Estimates, from a fitted model

# ML-estimated band gap [eV]; ML-estimated modulus of compression [GPa]; ML-estimated H_V [HV]; ML-estimated shear modulus [GPa]
CdS0.13Te0.87 1.4 44.0 81 14.6
InSc4Se8 1.2 62 311 28.6
GeNa2P2S6 2.5 20.6 111 10.7
Ga0.1Cd0.9Sb0.36O0.64 0.8 78 282 22.8
Ag2CaS4Sn 1.7 42.2 154 12.9
C4Cl2N4PtRb2 3.9 13.8 124 7.0
BaBr0.85Cl0.15F 6.9 43.3 105 19.6
Na0.92Li0.08F 10.9 48.4 71 29.9